Predictions of a model fitted to DFT for real and hypothetical materials.

Calculations on a (0001) slab of Be₁₂Hg₉Te₂₄As₂ (R-3c, No. 167) with ML-r²SCAN+rVV10 yield an estimated band gap at the surface of 0.9 eV.

Calculations on Lu₄MoAu₃ (P4/mmm, No. 123) with ML-r²SCAN yield an interband ε2 at 0.5 eV of 74.

With ML-r²SCAN, we obtain for AlGaFe₇SiPt (P-6m2, No. 187) an absolute spin polarisation at the Fermi level of 37 %.

With ML-r²SCAN, we obtain for Fe7Cu (I4/mmm) an interband ε2 at 2 eV of 17.

Calculations on Ta₈Al₉Si₄Ni₃ (C2/m, No. 12) with ML-r²SCAN yield a second-order elastic constant C33 of 330 GPa.

With ML-r²SCAN, we obtain for Y₆ZnAs₂ (P-62m, No. 189) a universal anisotropy factor AU of 0.17.

Calculations on Ti3NbRu4 (Pmmm) with ML-r²SCAN yield an rms electron group velocity at EF of 5.3 ×10⁵ m/s.

With ML-r²SCAN, we obtain for SrZr₂O₅ (Pnma, No. 62) an E-modulus of 144 GPa.